# Estimates from a network trained on simulations for real and hypothetical materials

Calculations on Pb₂Zn₂ZrBa₃O₉ in #2 with ML-r²SCAN yield a lattice contribution to the thermal conductivity at 300 K (directional average, single isotope per element, r2SCAN + BTE) of 1.36 W/(m·K).

Calculations on LiNbW2ON4 in P-6c2 (temperature: 300) with ML-r²SCAN yield a lattice contribution to the thermal conductivity at 300 K (directional average, single isotope per element, r2SCAN + BTE) of 18.1 W/(m·K).

Calculations on YRhTiO₅ (yttrium rhodium titanium oxide) in #36 (at 300 K) with ML-r²SCAN yield a kL (no isotope scattering) of 6.3 W/(m·K).

With ML-r²SCAN, we obtain for W₄Bi₃P₃S₈ in #143 (temperature: 300) a lattice contribution to the thermal conductivity at 300 K (directional average, single isotope per element, r2SCAN + BTE) of 18.3 W/(m·K).

With ML-r²SCAN, we obtain for Tm3B5O12 in Pmna a lattice contribution to the thermal conductivity at 300 K (directional average, single isotope per element, r2SCAN + BTE) of 8.1 W/(m·K).

Calculations on Ra2Li4HgCl10 in Pnma (at 300 K) with ML-r²SCAN+rVV10 yield a kL (no isotope scattering) of 0.54 W/(m·K).

Calculations on Sn₃Zr₃Y₂Ba₄O₁₂ in #186 (at 300 K) with ML-r²SCAN yield a kL (no isotope scattering) of 2.73 W/(m·K).

Calculations on Ag2ZnSiTeS3 in Pc (temperature: 300) with ML-r²SCAN yield a lattice contribution to the thermal conductivity at 300 K (directional average, single isotope per element, r2SCAN + BTE) of 0.62 W/(m·K).

With ML-r²SCAN, we obtain for AlBr₃ (aluminum bromide) in #116 (temperature: 300) a lattice contribution to the thermal conductivity at 300 K (directional average, single isotope per element, r2SCAN + BTE) of 1.02 W/(m·K).

With ML-r²SCAN, we obtain for Ag₂PdF₈ (silver palladium fluoride) in #12 (at 300 K) a kL (no isotope scattering) of 1.59 W/(m·K).

With ML-r²SCAN+rVV10, we obtain for Sc₄Mg₆La₂Te₁₀Se₅ in #156 a lattice contribution to the thermal conductivity at 300 K (directional average, single isotope per element, r2SCAN + BTE) of 2.97 W/(m·K).

With ML-r²SCAN, we obtain for Ti₂CN₄ in #164 a lattice contribution to the thermal conductivity at 300 K (directional average, single isotope per element, r2SCAN + BTE) of 4.4 W/(m·K).